Rough figures, taken from calculations and perturbed at random.

Note on B in a void of the film (site 2, with 3 Ti, 2 Ge and 4 Si as neighbours) at a contact of amorphous Ti0.50(Si,Ge)0.50 on Si0.5Ge0.5, sample 16: E_seg relative to the bulk with approximate HSE06 (Ansatz, unrelaxed, k points: 2) is -0.42 eV.
The (-/0) charge transition level above the VBM for the Ga_Si-V_C complex in 4H-silicon carbide (P6_3mc), according to approximate HSE, is 2.67 eV.
Approximate r2SCAN+rVV10 | the Cu(111)/ζ-Fe2N-type V2C(111) interface | W_sep | about 2.90 J m⁻²
If you need the (3-/-) charge transition level below the CBM for Ge on La's site next to a vacancy of O in hexagonal La2O3 (P-3m1), approximate HSE gives about 1.52 eV.
